{"compound": "CaSc2TiO6", "space_group": "R3", "method": "ML-r2SCAN", "volume [Å3/atom]": 11.8}
{"compound": "Ca4Mn2Cu3Sn3O12", "space_group": "P-1", "method": "ML-r2SCAN", "volume [Å3/atom]": 13.1}
{"compound": "La4SbPSe2", "space_group": "P2/m", "method": "ML-r2SCAN+rVV10", "volume [Å3/atom]": 29.7}
{"compound": "YbTi14AlGe3", "space_group": "C2/c", "method": "ML-r2SCAN", "volume [Å3/atom]": 17.1}
{"compound": "La2ScPd4In3", "space_group": "P-4m2", "method": "ML-r2SCAN", "volume [Å3/atom]": 22.9}
{"compound": "TlNi4Sb12", "space_group": "Im-3", "method": "ML-r2SCAN", "volume [Å3/atom]": 23.4}
{"compound": "GaMoO3", "space_group": "R3c", "method": "ML-r2SCAN+U", "volume [Å3/atom]": 10.9}
{"compound": "MgMnP4O12", "space_group": "C2/c", "method": "ML-r2SCAN+U+rVV10", "volume [Å3/atom]": 11.9}
{"compound": "Mg4Ti5GeO16", "space_group": "Cm", "method": "ML-r2SCANh", "volume [Å3/atom]": 11.0}
{"compound": "BaSrB2O5", "space_group": "P-1", "method": "ML-HSE06", "volume [Å3/atom]": 14.5}
{"compound": "Mg3Au2Al3", "space_group": "Cmcm", "method": "ML-r2SCAN", "volume [Å3/atom]": 18.7}
{"compound": "HfSc2O5", "space_group": "P-1", "method": "ML-r2SCAN+U", "volume [Å3/atom]": 11.9}